Calculated results with some random noise added

formula  space group  case  method  result
SiC  -  S_Si-V_Si pair in charge state 0, 3C, unpaired electrons: 2  approximate r2SCAN  diffusion barrier (in all three dimensions) 4.89 eV
La2O3  P-3m1  mobile interstitial Sn [0], hexagonal  approximate r2SCAN  migration energy (within the (0 0 1) plane) 0.81 eV
GaSb  F-43m  -2 state of the Zr_Ga-V_Ga pair, zinc-blende  approximate r2SCAN  migration barrier (at least along [1 2 -1]) 1.48 eV
zinc-blende CdTe  -  B in interstitial configuration in charge state +1  approximate r2SCAN  diffusion barrier (in all three dimensions) 0.87 eV
bixbyite Sc2O3  -  interstitial Fe atom with charge +3, unpaired electrons: 5  approximate r2SCAN  migration barrier (in all three dimensions) 1.67 eV